Approximate values from a learned model for materials that may not exist

ML-DFT-r2SCAN run on amorphous Ta63Hf29Ca8 oxide (remark: a learned potential made the glass) finished: DC dielectric constant = 17.9
ML-DFT-r2SCAN run on amorphous (HfO2)0.639(Al2O3)0.205(SiO2)0.157 (remark: a learned potential made the glass) finished: DC dielectric constant = 13.2
ML-DFT-r2SCAN run on amorphous (La2O3)0.942(HfO2)0.058 (remark: a learned potential made the glass) finished: DC dielectric constant = 26.7
ML-DFT-r2SCAN run on amorphous (Al2O3)0.504(BaO)0.374(P2O5)0.122 (remark: a learned potential made the glass) finished: DC dielectric constant = 8.7
ML-DFT-r2SCAN run on amorphous Si0.73Ca0.18Zr0.09O0.835N0.656 (remark: a learned potential made the glass) finished: DC dielectric constant = 9.3
ML-DFT-r2SCAN run on amorphous (Ta2O5)0.231(TiO2)0.35(Al2O3)0.168(ZrO2)0.252 (remark: a learned potential made the glass) finished: DC dielectric constant = 18.6
ML-DFT-r2SCAN run on amorphous (ZnO)0.649(In2O3)0.209(Al2O3)0.142 (remark: a learned potential made the glass) finished: DC dielectric constant = 12.8
ML-DFT-r2SCAN run on amorphous 66.7HfO2–17.6B2O3–8.2Ta2O5–7.5ZrO2 (mol%) (remark: a learned potential made the glass) finished: DC dielectric constant = 14.8